Surrogate-model predictions

- NdHg(110) with a ZrRu(111) overlayer: ML-predicted r2SCAN+rVV10 work of separation (WoS) 3.11 J m-2
- Yb(100) with a TaC(100) overlayer: ML-predicted r2SCAN+rVV10 work of separation (WoS) 2.01 J m-2
- P-3m1 Li2CeP2(10-11) on P-3m1 SrMg2As2(0001): ML-predicted r2SCAN+rVV10 work of separation (WoS) 0.93 J m-2
- Ca(111) with a Zr$_{5}$Te$_{6}$(10$\bar{1}$0) overlayer: ML-predicted r2SCAN+rVV10 work of separation (WoS) 1.52 J m-2